Learned estimates of DFT results for real and hypothetical materials (not simulated directly)

ML-r2SCAN+rVV10 with HSE06 band edges predicts that a cubic Na(110) contact on tetragonal CsAgO(100) (remark: this method failed a lab check) has an electron barrier of 0.26 eV.
ML-r2SCAN+rVV10 with HSE06 band edges predicts that a cubic MgAu(100) contact on monoclinic VS4(11-1) (remark: this method failed a lab check) has an electron barrier of 0.79 eV.
ML-r2SCAN+rVV10 with HSE06 band edges gives a cubic Ag(100) contact on hexagonal AlN(10-10), fit 2 (remark: this method failed a lab check) an electron barrier of 3.13 eV.
ML-r2SCAN+rVV10 with HSE06 band edges gives a hexagonal Ru(10-10) contact on orthorhombic ZnSb(100) (remark: this method failed a lab check) an electron barrier of 0.56 eV.
ML-r2SCAN+rVV10 with HSE06 band edges predicts that a hexagonal TiSe(10-10) contact on trigonal SrZn2P2(0001) (remark: this method failed a lab check) has an electron barrier of 0.80 eV.
ML-r2SCAN+rVV10 with HSE06 band edges gives P63/mmc RhTe(10-10) on Fm-3m NaCl(100) (remark: this method failed a lab check) an electron barrier of 3.92 eV.
ML-r2SCAN+rVV10 with HSE06 band edges predicts that a cubic TaC(100) contact on tetragonal InGaSb2(001) [zincblende (100)] (remark: this method failed a lab check) has an electron barrier of 0.15 eV.
ML-r2SCAN+rVV10 with HSE06 band edges gives P4/mmm CuAu(101) on P21/c BaO2H2(001) (remark: this method failed a lab check) an electron barrier of 3.53 eV.
ML-r2SCAN+rVV10 with HSE06 band edges gives a trigonal PtSe2(0001) contact on cubic GaAs(100), fit 2 (remark: this method failed a lab check) an electron barrier of 1.29 eV.
ML-r2SCAN+rVV10 with HSE06 band edges gives Pnma PdGe(101) on P-1 HfZrO4(110) [baddeleyite (110)] (remark: this method failed a lab check) an electron barrier of 2.11 eV.
ML-r2SCAN+rVV10 with HSE06 band edges gives a monoclinic Nb6C5(021) contact on cubic Y2O3(110) (remark: this method failed a lab check) an electron barrier of 1.54 eV.
ML-r2SCAN+rVV10 with HSE06 band edges gives a tetragonal Zr2Ni(110) contact on tetragonal CdSnAs2(110) (remark: this method failed a lab check) an electron barrier of -0.27 eV.
ML-r2SCAN+rVV10 with HSE06 band edges predicts that an orthorhombic Co2Si(001) contact on tetragonal SnO2(110) (remark: this method failed a lab check) has an electron barrier of -0.25 eV.
ML-r2SCAN+rVV10 with HSE06 band edges predicts that a hexagonal Mg(0001) contact on trigonal Sm2O2S(0001) (remark: this method failed a lab check; 4f levels left out) has an electron barrier of 0.70 eV.
ML-r2SCAN+rVV10 with HSE06 band edges gives a cubic NbN(100) contact on orthorhombic CaZrO3(010) (remark: this method failed a lab check) an electron barrier of 1.24 eV.
ML-r2SCAN+rVV10 with HSE06 band edges gives a hexagonal Ti(0001) contact on trigonal Mg3Sb2(0001) (remark: this method failed a lab check) an electron barrier of -0.27 eV.